Machine-learning estimates, not calculations

Within ML-r²SCAN+rVV10, orthorhombic BaPd (010) grown on hexagonal V<sub>2</sub>GaC (0001) is found to have a work of interfacial separation of 1.7 J m-2. Within ML-r²SCAN+rVV10, the Cu (001)/MoSi<sub>2</sub> (110) (molybdenum disilicide structure) interface (remark: this method has passed no lab check, and failed one on pairs that react) is found to have a work of separation (WoS) of 3.3 J m-2.